# Neural-network predictions for known or invented materials (not calculations)

Task: estimate the ML-r2SCAN meta-GGA result for the (02-21) surface of Zn3Ga3As5 in R3m.
Answer: surface energy 0.68 J/m²

Task: estimate the ML-r2SCAN meta-GGA result for the (100) surface plane of ZrMg6S8 in Fm-3m.
Answer: surface energy 0.47 J/m²

Task: estimate the ML-r2SCAN+rVV10 result for the (111) surface plane of ordered GeTe0.2S1.8 in P-4.
Answer: surface energy 0.51 J/m²

Q: What does ML-r2SCAN+rVV10 give for the (0001) surface plane of InEr3Ge2 in P63/mmc?
A: The surface energy is 1.34 J/m².

Task: estimate the ML-r2SCAN meta-GGA result for the (110) surface plane of MnMgP in Pnma.
Answer: surface energy 1.09 J/m²

Task: estimate the ML-r2SCAN meta-GGA result for the (001) surface plane of Nb6O in C2/c.
Answer: surface energy 2.22 J/m²

Q: What does ML-r2SCAN+rVV10 give for the (111) surface plane of CeCs2Cl6 in Fm-3m?
A: The surface energy is 0.17 J/m².

Q: What does ML-r2SCAN meta-GGA give for the (10-10) surface plane of Ti2Y3Ge3 in P63/mcm?
A: The surface energy is 1.43 J/m².